Surrogate-model predictions

Q: What does ML-predicted HSE06 give for a complex of substitutional Ge on the Si site and Cr in an interstitial position in 4H-carborundum?
A: The pair binding energy for neutral defects (positive = bound) is -0.01 eV.

Task: estimate the ML-estimated HSE06 result for a complex of substitutional Ti on the In site and substitutional Ti on the In site in bixbyite diindium trioxide (Ia-3, #206).
Answer: pair binding energy for neutral defects (positive = bound) -0.25 eV

Q: What does estimated HSE06 give for Ni on Al's site next to Ti on Al's site in α-Al2O3 (R-3c) (remark: shallow levels aren't counted)?
A: The trap level E_t − E_v (3-/4-) is 8.08 eV.

Task: estimate the estimated HSE06 result for a complex of substitutional Re on the Hf site and Fe in an interstitial position in monoclinic hafnium(IV) oxide (P2_1/c, #14).
Answer: pair binding energy for Re_{Hf}^{2-} + Fe_{i}^{-} -> (Re_{Hf}–Fe_{i})^{3-} (positive = bound) 0.96 eV

Q: What does ML-predicted HSE06 give for As on Al's site next to K on Al's site in wurtzite AlN (P63mc) (remark: shallow levels aren't counted)?
A: The trap depth E_c − E_t (2+/+) is 4.79 eV.

Q: What does estimated HSE06 give for a complex of substitutional C on the Ga site and Mn in an interstitial position in wurtzite gallium mononitride?
A: The pair binding energy for C_{Ga}^{+} + Mn_{i}^{0} -> (C_{Ga}–Mn_{i})^{+} (positive = bound) is 1.76 eV.

Q: What does ML-predicted HSE06 give for a complex of Be in an interstitial position and Cl in an interstitial position in zincite (zinc monoxide)?
A: The pair binding energy for Fermi energy at mid-gap (positive = bound) is -0.75 eV.

Task: estimate the ML-HSE06 result for a complex of substitutional Ca on the Ga site and substitutional Nb on the Ga site in zinc-blende gallium monoarsenide.
Answer: pair binding energy for Ca_{Ga}^{-} + Nb_{Ga}^{+} -> (Ca_{Ga}–Nb_{Ga})^{0} (positive = bound) 0.37 eV

Q: What does ML-estimated HSE06 give for a complex of substitutional Cd on the In site and interstitial O in InGaZnO4 (indium gallium zinc oxide) (P2/m, #10) (ordered alloy structure)?
A: The pair binding energy for Cd_{In}^{-} + O_{i}^{+} -> (Cd_{In}–O_{i})^{0} (positive = bound) is 0.75 eV.

Task: estimate the ML-predicted HSE06 result for a complex of substitutional As on the Mg site and substitutional B on the Mg site in periclase (magnesium monoxide) (remark: shallow levels aren't counted).
Answer: trap level E_t − E_v (-/2-) 6.17 eV

Q: What does estimated HSE06 give for a complex of substitutional Mo on the Si site and substitutional S on the O site in zircon (ZrSiO4) (remark: shallow levels aren't counted)?
A: The trap level E_t − E_v (-/2-) is 6.03 eV.

Task: estimate the ML-HSE06 result for a complex of substitutional Ca on the Ge site and substitutional Si on the Ge site in alpha-quartz germanium(IV) oxide (remark: shallow levels aren't counted).
Answer: trap level E_t − E_v (+/0) 1.01 eV

Task: estimate the ML-estimated HSE06 result for a complex of substitutional F on the O site and C in an interstitial position in α-quartz silicon(IV) oxide (remark: shallow levels aren't counted).
Answer: acceptor ionization energy (0/-) 4.39 eV

Q: What does ML-predicted HSE06 give for P on Ce's site next to interstitial Be in ceria (CeO2) (Fm-3m) (remark: shallow levels aren't counted)?
A: The trap level E_t − E_v (+/-) is 2.98 eV.

Q: What does ML-HSE06 give for Nb on Ga's site next to interstitial Li in beta-Ga2O3 (C2/m) (remark: shallow levels aren't counted)?
A: The trap level E_t − E_v (2+/+) is 3.15 eV.

Q: What does ML-estimated r²SCAN give for interstitial Sn (Sn_{i}) diffusion in bulk 2H-tungsten(IV) sulfide (q=+2)?
A: The migration barrier is 1.55 eV.

Q: What does ML-estimated HSE06 give for C on B's site next to Y on B's site in BN (F-43m)?
A: The pair binding energy for C_{B}^{-} + Y_{B}^{0} -> (C_{B}–Y_{B})^{-} (positive = bound) is 1.19 eV.

Q: What does ML-estimated HSE06 give for a complex of substitutional Pt and vanadium in an interstitial position in diamond cubic elemental silicon?
A: The pair binding energy for Pt_{Si}^{-} + vanadium_{i}^{0} -> (Pt_{Si}–vanadium_{i})^{-} (positive = bound) is 1.54 eV.

Task: estimate the estimated r²SCAN result for Ta migration by the interstitial mechanism in ZrO2 (P42/nmc) (tetragonal, charge +5).
Answer: migration barrier 2.68 eV

Q: What does ML-HSE06 give for a vacancy of Hf next to interstitial O in HfZrO4 (Pc) (an ordered alloy)?
A: The pair binding energy for Vac_{Hf}^{2-} + O_{i}^{0} -> (Vac_{Hf}–O_{i})^{2-} (positive = bound) is 1.98 eV.

Task: estimate the ML-HSE06 result for interstitial He (He_{i}) diffusion in zinc-blende ZnTe (q=+2).
Answer: migration barrier 0.8 eV

Task: estimate the ML-r²SCAN result for Co migration by the interstitial mechanism in CdTe (F-43m) (zinc-blende, charge +3).
Answer: migration barrier 0.75 eV

Q: What does ML-HSE06 give for a complex of substitutional C on the La site and substitutional Se on the O site in hexagonal lanthanum sesquioxide (P-3m1, #164) (remark: shallow levels aren't counted)?
A: The trap depth E_c − E_t (3-/4-) is 0.88 eV.

Q: What does surrogate r²SCAN give for Zr migration by the interstitial mechanism in YOF (R-3m) (rhombohedral, charge +2)?
A: The migration barrier is 1.84 eV.

Q: What does ML-HSE06 give for Ge on Si's site next to Li on Si's site in β-Si3N4 (P63/m)?
A: The pair binding energy for neutral defects (positive = bound) is 0.15 eV.

Q: What does surrogate HSE06 give for a complex of a Si vacancy defect and interstitial O in sinoite (disilicon dinitride oxide) (remark: shallow levels aren't counted)?
A: The trap level E_t − E_v (-/2-) is 3.07 eV.

Task: estimate the ML-predicted HSE06 result for a complex of substitutional Cl on the O site and K in an interstitial position in alpha-beryllium monoxide.
Answer: pair binding energy for Cl_{O}^{+} + K_{i}^{+} -> (Cl_{O}–K_{i})^{2+} (positive = bound) -0.61 eV

Task: estimate the ML-estimated HSE06 result for Sc on Sn's site next to interstitial Ni in rutile SnO2 (P42/mnm).
Answer: pair binding energy for Sc_{Sn}^{-} + Ni_{i}^{2+} -> (Sc_{Sn}–Ni_{i})^{+} (positive = bound) 1.5 eV